Rough figures, taken from calculations and perturbed at random

When the Al_Si-B_C complex in 4H-SiC is calculated with approximate HSE06, the binding energy (positive if they attract) (Al_Si(-1) + B_C(-1) → Al_Si–B_C(-2)) is -1.09 eV. When Cd substituting for Ga paired with Fe at a Ga site in wurtzite GaN is calculated with approximate HSE06, the complex binding energy, Cd_Ga(0) + Fe_Ga(0) → Cd_Ga–Fe_Ga(0) is 0.78 eV. When the nearest-neighbour configuration of one Ti atom in place of a host Hf atom and F occupying one O site in monoclinic HfO2 in P21/c is calculated with approximate HSE06, the ε(+1/0) above the valence band maximum is 2.86 eV.